# Approximate values from a learned model for known or invented materials (not first-principles results)

1. NaCa2Si3O8(OH) (P-1), point defect Ca_Na, under the most favorable growth conditions for the defect: ML-r2SCAN with HSE06 band edges (remark: further charges may be stable) formation energy with the Fermi level at midgap 0.88 eV
2. Fe5Co6Ga (Immm), (011) surface: ML-r²SCAN surface energy σ 2.73 J m⁻²